# Predictions of a model fitted to DFT for known or invented materials

[ML-DD-RSH-CAM] ZnSnAsP (I2₁2₁2₁, orthorhombic), Sb(Sn) defect (remark: further charges may be stable): donor level (0/1+) above E_v = 1.16 eV
[ML-hybrid DFT (HSE06)] AgCd2GaS4 (Pmn21), Mn on Ga's site (remark: further charges may be stable): donor level (0/1+) above E_v = 0.04 eV
[ML-hybrid DFT (HSE06)] Rb₂CO₃ (P2₁/c, monoclinic), Al(C) defect (remark: further charges may be stable): donor level (0/1+) above E_v = 0.75 eV
[ML-hybrid DFT (HSE06)] Mg₅P₈ (C2/m, monoclinic), Mg(P) defect (remark: further charges may be stable): donor level (0/1+) above E_v = 1.31 eV
[ML-DD-RSH-CAM] KAsF6 (R-3m), Mo on As's site (remark: further charges may be stable): donor level (0/1+) above E_v = 6.08 eV
[ML-hybrid DFT (HSE06)] Ta₂Pt₃Se₈ (Pbam, orthorhombic), F(Se) defect (remark: further charges may be stable): donor level (0/1+) above E_v = 0.78 eV
[ML-hybrid DFT (HSE06)] SrTaF7 (Pa-3), interstitial F (remark: further charges may be stable): donor level (0/1+) above E_v = 1.46 eV
[ML-r2SCAN+rVV10 with HSE06 band edges] ZnSiSe3 (I-42d), interstitial Si (remark: further charges may be stable): donor level (0/1+) above E_v = 1.47 eV